Surrogate-model predictions for possibly hypothetical materials (not simulated directly)

Compound & Symmetry & Theory & B$_{0}$ [GPa] \\
\hline
ordered CsCa$_{0.5}$Ba$_{0.5}$F$_{3}$ & P4/mcc & ML-r2SCAN & 42.6 \\